Estimates for ideal, clean interfaces

LaCuO3(10-14)/Ge(110)
functional: estimated r2SCAN+rVV10
remark: this method failed a lab check: work of separation
work of separation: 2.99 J/m²

cubic La(111)/Ta3AlC2(0001)
functional: estimated r2SCAN+rVV10
work of separation: 3.22 J/m²

Sc3InN(100)/Ca2ZnN2(001)
functional: estimated r2SCAN+rVV10
remark: this method failed a lab check: work of separation
work of separation: 1.57 J/m²

hexagonal MoTe2(0001)/RbNdO2(0001)
functional: estimated r2SCAN+rVV10
work of separation: 0.29 J/m²

CoSn(0001)/RbIO3(11-20)
functional: estimated r2SCAN+rVV10
remark: this method failed a lab check: work of separation
work of separation: 0.82 J/m²

Bi(0001)/PtGe2(010)
functional: estimated r2SCAN+rVV10
work of separation: 0.73 J/m²

In(110)/HfMo2(100)
functional: estimated r2SCAN+rVV10
work of separation: 3.24 J/m²

LaMg(100)/InGaN2(010) [wurtzite (10-10)]
functional: estimated r2SCAN+rVV10
remark: this method failed a lab check: work of separation
work of separation: 2.62 J/m²